Machine-learning estimates, not calculations

With surrogate HSE06, we obtain for the Cd_Si-C_i complex in alpha-quartz SiO2 (P3221) (remark: shallow levels aren't counted) a transition level above valence band (-2/-4) of 6.96 eV. Calculations on calcium replacing a gallium atom next to substitutional silicon on the oxygen sublattice in β-Ga2O3 with estimated HSE06 yield a binding energy (positive if they attract) (between neutral defects) of 2.24 eV. Calculations on Sb on Ga's site next to interstitial Li in InGaZnO4 (P2/m) (an ordered alloy) with estimated HSE06 yield a binding energy (positive if they attract) (between neutral defects) of -0.55 eV. Calculations on interstitial chromium beside hafnium at a germanium site in quartz-type GeO2 with surrogate HSE06 yield a binding energy (positive if they attract) (Hf_Ge(0) + Cr_i(-1) → Hf_Ge–Cr_i(-1)) of 0.56 eV. Calculations on the Ag-on-Ti substitution paired with a single Nb atom replacing Ti at nearest-neighbour distance in anatase TiO2 (I41/amd) with ML-HSE06 yield a binding energy (attraction positive) for Ag_Ti(-3) + Nb_Ti(+1) → Ag_Ti–Nb_Ti(-2) of 0.35 eV. With ML-predicted HSE06, we obtain for interstitial La atoms [+3] in bulk hexagonal BN a long-range migration barrier of 0.85 eV. With ML-HSE06, we obtain for the As_Si-Ga_C complex in 4H-SiC a reaction energy gain for As_Si(+1) + Ga_C(-1) → As_Si–Ga_C(0) of 1.05 eV. Calculations on a complex of the Ca_Al substitutional defect and Fe substituting for Al at nearest-neighbour separation in w-AlN with ML-HSE06 (remark: shallow levels aren't counted) yield a ε(-1/-2) referenced to the valence band edge of 3.98 eV.